* Hf2Cu2P3 (space group R-3m, no. 166), (01-15) facet: ML-r2SCAN meta-GGA surface energy 0.82 J/m²
* CsNaSeF6 (space group P312), (0001) surface: ML-r2SCAN meta-GGA surface energy 0.17 J/m²